Neural-network predictions for known or invented materials (not calculations).

When Mg$_2$VN$_3$ (space group Cmc2$_1$, #36) is calculated with ML-r²SCAN, the static ε$_r$ is 11.6.
We ran ML-r²SCAN on RuSb (space group P213) and found that its static ε$_r$ is 41.8.
When yttrium oxyorthogermanate (space group C2/c, #15) is calculated with ML-HSE, the static ε$_r$ is 11.0.
When Ca$_5$(LaO$_3$)$_3$F (space group Pnma, #62) is calculated with ML-r²SCAN, the static ε$_r$ is 22.8.
When CeNi(SeO$_4$)F (space group P$\bar{1}$, #2) is calculated with ML-r²SCAN+U and HSE06, the static ε$_r$ is 11.4.
When KSrLu$_2$ZrF$_{13}$ (space group Pmna, #53) is calculated with ML-PBE0, the static ε$_r$ is 8.7.
When Ta4Ni3AuF30 (space group Pnma) is calculated with ML-r²SCAN+U+rVV10 and HSE06, the static ε$_r$ is 5.54.
When AlRuO$_4$ (space group P2$_1$/c, #14) is calculated with ML-PBEsol+U, the static ε$_r$ is 27.2.
We ran ML-HSEsol on GdHSe (space group P-6m2) and found that its static ε$_r$ is 14.7.
We ran ML-r²SCAN+U and HSE06 on Sn3MoF9 (space group Cc) and found that its static ε$_r$ is 12.6.
When Rb2Ba2SbP (space group P21/c) is calculated with ML-r²SCAN and r²SCAN+rVV10, the static ε$_r$ is 13.2.
When BaBiFeTiO$_6$ (space group R3m, #160) is calculated with ML-r²SCAN+U, with HSE06's ε∞, the static ε$_r$ is 45.0.
We ran ML-r²SCAN and r²SCAN+rVV10 on In$_5$GaAs$_2$P$_4$ (space group R3m, #160) and found that its static ε$_r$ is 13.7.
When La$_3$InMo$_6$O$_{24}$ (space group Fm$\bar{3}$m, #225) is calculated with ML-r²SCAN0, the static ε$_r$ is 7.4.
We ran ML-r²SCAN+U and HSE06 on VAs$_2$O$_7$ (space group P2$_1$, #4) and found that its static ε$_r$ is 11.8.
We ran ML-r²SCAN+rVV10 on boron selenide (space group R32, #155) and found that its static ε$_r$ is 5.56.